Surrogate-model predictions

{"formula": "α-Al2O3", "sg": "R-3c", "case": "Mo on Al's site next to P on O's site", "xc": "ML-estimated DFT-HSE06", "E_bind for Mo_Al (q = +2) + P_O (q = +3) -> (Mo_Al-P_O) (q = +5) (positive = bound) [eV]": -1.14}
{"formula": "monoclinic hafnium oxide", "case": "Ni–S complex (Ni_i–S_O)", "xc": "ML-estimated DFT-HSE06", "remark": "shallow levels aren't counted", "(+/0) CTL below the CBM [eV]": 2.5}
{"formula": "α-quartz silica", "sg": "P3_221", "case": "Fe–As complex (FeSi–AsSi)", "xc": "estimated DFT-HSE06", "E_bind for n-type limit, E_F = E_c (positive = bound) [eV]": -0.56}
{"formula": "beta-silicon nitride", "sg": "P6_3/m", "case": "S–Ba complex (SN–BaSi)", "xc": "ML-predicted DFT-HSE06", "remark": "shallow levels aren't counted", "(0/-) CTL above the VBM [eV]": 1.97}